| Crystal | Symmetry | Method | Result |
|---|---|---|---|
| Pr4Ag6Ge5O16F4 | R3c, No. 161 | ML-r2SCAN, quasi-harmonic to first order | r2SCAN-calculated average linear thermal expansivity at T = 300 K 8.4 ×10⁻⁶ K⁻¹ |
| W5MnC6 | C2/c, No. 15 | ML-DFT-r2SCAN | average linear thermal expansion coefficient at 300 K 4.9 ×10⁻⁶ K⁻¹ |
| ZnP2 | P43212, No. 96 | ML-r2SCAN, quasi-harmonic to first order | r2SCAN-calculated average linear thermal expansivity at T = 300 K 6.5 ×10⁻⁶ K⁻¹ |
| YbMn2Ge2 | I4/mmm, No. 139 | ML-r2SCAN, quasi-harmonic to first order | r2SCAN-calculated average linear thermal expansivity at T = 300 K 14.4 ×10⁻⁶ K⁻¹ |
| SrCa7W8O32 | P-4, No. 81 | ML-r2SCAN, quasi-harmonic to first order | r2SCAN-calculated average linear thermal expansivity at T = 300 K 13.0 ×10⁻⁶ K⁻¹ |
| AcB6 | Pm-3m | ML-r2SCAN, quasi-harmonic to first order | r2SCAN-calculated average linear thermal expansivity at T = 300 K 5.1 ×10⁻⁶ K⁻¹ |
| La5AgSe8 | I-4, No. 82 | ML-r2SCAN+rVV10, quasi-harmonic to first order | r2SCAN-calculated average linear thermal expansivity at T = 300 K 14.4 ×10⁻⁶ K⁻¹ |
| Gd3B4 | P-3, No. 147 | ML-r2SCAN+rVV10 | average linear thermal expansion coefficient at 300 K 8.5 ×10⁻⁶ K⁻¹ |
| SrYb2ThCd2Cu8Au4 | Pmmm | ML-DFT-r2SCAN | average linear thermal expansion coefficient at 300 K 16.3 ×10⁻⁶ K⁻¹ |
| Ba2CdTe3 | Pnma, No. 62 | ML-r2SCAN+rVV10, quasi-harmonic to first order | r2SCAN-calculated average linear thermal expansivity at T = 300 K 16.0 ×10⁻⁶ K⁻¹ |
| Y2WO6 | Imm2 | ML-r2SCAN, quasi-harmonic to first order | r2SCAN-calculated average linear thermal expansivity at T = 300 K 8.4 ×10⁻⁶ K⁻¹ |
| CaAg3In2 | P63/mmc | ML-r2SCAN, quasi-harmonic to first order | r2SCAN-calculated average linear thermal expansivity at T = 300 K 21.5 ×10⁻⁶ K⁻¹ |
| Ba3SnO | Pm-3m | ML-r2SCAN+rVV10 | average linear thermal expansion coefficient at 300 K 15.0 ×10⁻⁶ K⁻¹ |
| Sc3CuAu2S6 | P63mc | ML-r2SCAN+rVV10 | average linear thermal expansion coefficient at 300 K 7.8 ×10⁻⁶ K⁻¹ |
| La10Ag3SbAs8Pd14 | Cm | ML-r2SCAN, quasi-harmonic to first order | r2SCAN-calculated average linear thermal expansivity at T = 300 K 13.2 ×10⁻⁶ K⁻¹ |
| CoPt4 | R-3m, No. 166 | ML-DFT-r2SCAN | average linear thermal expansion coefficient at 300 K 10.1 ×10⁻⁶ K⁻¹ |